| Crystal | Space group | System | Functional | Remark | Result |
|---|---|---|---|---|---|
| ScB2 (10-11) (P6/mmm) deposited on Mg (0001) (P63/mmc) | - | - | ML-r²SCAN+rVV10 | this method failed a lab check | work of separation (WoS) 1.83 J m⁻² |
| Ga2SiS | I-42d | manganese atom occupying a gallium lattice site | an ML model of the study of a defect (r²SCAN, against HSE06's band edges) | further charges may be stable | energy of formation of the defect with the Fermi energy at the gap centre, in the growth limit that favours it 1.19 eV |
| AgLuSe2O8 | C2/m | - | ML-r2SCAN | - | effective mass of electrons 0.51 m₀ |
| Ba4ZrS6 | R-3c | La on Ba's site | an ML model of the study of a defect (r²SCAN, against HSE06's band edges, with one trapped carrier's self-interaction removed) | further charges may be stable | energy of formation of the defect with the Fermi energy at the gap centre, in the growth limit that favours it -0.71 eV |
| PrScO3 (100) (Pnma)/SiGe (110) (F-43m) heterojunction | - | - | ML-r²SCAN+rVV10 with HSE06 band edges | 4f levels left out | valence-band edge of PrScO3 above that of SiGe -3.92 eV |
| amorphous HfO2-ZrO2-La2O3 (25.4 mol% ZrO2 and 5.8 mol% La2O3, balance HfO2) | - | - | ML-r²SCAN with HSE06's shift | a learned potential made the glass; this method failed a lab check | estimated Tauc bandgap Eg 5.33 eV |
| ZnVCo2 | Fm-3m | paired Zn-on-V and V-on-Zn antisites, charge: 0 | ML-r2SCAN | - | energy cost of swapping two nearby atoms 0.93 eV |
| TaPaSi | I4/mmm | (211) surface | ML-r2SCAN | - | work function φ 3.67 eV |
| amorphous Fe66B19Nb15 | - | - | ML-r2SCAN | a learned potential made the glass | density 7.61 g/cm^3 |
| Al4InCuS8 | R3m | indium self-interstitial, optimal growth conditions for forming the defect | ML-r²SCAN+rVV10 with HSE06 band edges | further charges may be stable | formation energy ΔEf with the Fermi level at the center of the bandgap 2.25 eV |
| BaBiF5 | P63/mmc | - | ML-r²SCAN+U | - | rigidity modulus 26.6 GPa |
| GaAs0.4375Sb0.5625/In0.5Al0.5As on AlAs0.875Sb0.125(001) | - | - | ML-HSE06 with spin–orbit coupling | this method failed a lab check | conduction-band edge of In0.5Al0.5As above that of GaAs0.4375Sb0.5625 -0.09 eV |
| bilayer V2PdSe6 | - | - | ML-r²SCAN+rVV10 | this method failed a lab check | reversible work of separation per unit interface area 0.378 J m⁻² |
| InY3B | Pm-3m | - | ML-r2SCAN | - | ρ(300 K) 118 uOhm cm |
| FeO2H | Pmn21 | (010) surface | ML-r²SCAN+U | - | ionisation energy 5.23 eV |
| amorphous Ga41S37In22 | - | - | ML-r²SCAN with HSE06's shift | a learned potential made the glass; this method failed a lab check | estimated Tauc bandgap Eg 0.91 eV |